Machine-learning estimates.

With ML-DFT-PBEsol, we obtain for CoCaH3F2 (P-4m2) a predicted VBM–CBM gap of 0.6 eV.
With ML-DFT (r2SCAN), we obtain for AuV3Ge (P-62m) an incompressibility of 130 GPa.
With ML-r²SCANh, we obtain for Ba2SiP4 (C2/m) a predicted VBM–CBM gap of 1.5 eV.
With ML-DFT (r2SCAN), we obtain for ordered Hf0.75Ti0.25Ru (Im-3m) an elastic shear modulus of 110 GPa.
Calculations on the interface between Ti3Ta and a-Al2O3 with ML-DFT (r2SCAN) (remark: a learned potential made the glass; this method failed a lab check) yield a WF_eff of 3.7 eV.
Calculations on germanium-site chromium (Cr_Ge) in GeSe2O6 (P21/c) with ML-r²SCAN with HSE06 band edges (remark: further charges may be stable) yield a (0/-1) level relative to the valence band maximum of 2.7 eV.
With an ML model of a learned potential, we obtain for non-crystalline 56.4SiO2·22.1MgO·10.5La2O3·11TiO2 a density of 3.4 g/cm3.
With ML-HSE06 + SOC, we obtain for In0.25Ga0.75As/In0.75Al0.25As on InP(001) (remark: this method failed a lab check) a valence band discontinuity ΔE_v (positive if higher in In0.25Ga0.75As) of 0.2 eV.
Calculations on the In_B–B_In double antisite in Fe2In3B5O15 (R-3c) (charge: 0) with ML-DFT (r2SCAN) yield an E_f (close antisite pair) of 3.3 eV.
Calculations on Pd8Os4MnTa5Li (P1) with ML-DFT (r2SCAN) yield an elastic shear modulus of 87 GPa.
Calculations on a neutral germanium vacancy (V_Ge) in Sc12Tm2Ge7 (P-6) (Ge-rich) with ML-DFT (r2SCAN) yield a ΔE_f of 3.6 eV.
With ML-r²SCAN+rVV10, we obtain for a (011)-oriented surface of AuRbS (Cmcm) a surface formation energy of 0.3 J/m².
Calculations on a (101)-oriented surface of Al2Te4O11 (P21/c) with ML-DFT (r2SCAN) yield an ionization energy of 6.3 eV.
With ML-r²SCAN with HSE06 band edges, we obtain for bismuth-site magnesium (Mg_Bi) in PaBiO4 (P21/c) (in the growth that favours it most) (remark: further charges may be stable) a formation energy with the Fermi level at midgap of 0.7 eV.
With ML-r²SCAN+rVV10, we obtain for Hg6NdLi3Te5Se3O21 (P-1) an effective mass of holes of 5 m_e.
Calculations on a (11-1)-oriented surface of Sr3Li4Ge2N6 (C2/m) with ML-DFT (r2SCAN) yield a surface formation energy of 0.9 J/m².
Calculations on non-crystalline 53.6MgO·43.3HfO2·3.1Nb2O5 with ML-r²SCAN with HSE06's shift (remark: a learned potential made the glass; this method failed a lab check) yield a predicted Tauc bandgap E_g of 4.8 eV.
Calculations on LiLa3Ag2S4O19 (P-1) with ML-HSE06, on the structure from r²SCAN yield a high-frequency dielectric constant (HSE06) of 3.0.
With ML-DD-RSH-CAM, we obtain for a strontium-on-molybdenum antisite defect (Sr_Mo) in Mo2SrO7 (P-1) (remark: further charges may be stable) a (0/-1) level relative to the valence band maximum of 3.3 eV.
Calculations on oxygen-site fluorine (F_O) in ZrCaGeO5 (P-1) with ML-hybrid DFT (HSE06) (remark: further charges may be stable) yield a (+1/0) level relative to the valence band maximum of 4.5 eV.
With ML-DFT (r2SCAN), we obtain for a (112)-oriented surface of In3WTi4 (I4/mmm) a vacuum work function of 4.0 eV.
With ML-DFT (r2SCAN), we obtain for the Ba_Y–Y_Ba double antisite in ZnY2BaS5 (I4/mcm) (charge: 0) an E_f (close antisite pair) of 2.0 eV.
Calculations on a (20-1)-oriented surface of Pr2C2S (C2/c) with ML-r²SCAN+rVV10 yield a vacuum work function of 2.9 eV.
With ML-r²SCAN+rVV10, we obtain for a neutral sulfur vacancy (V_S) in Tl3Ta3Li10Se4S12 (I-42m) (S-rich) a ΔE_f of 2.0 eV.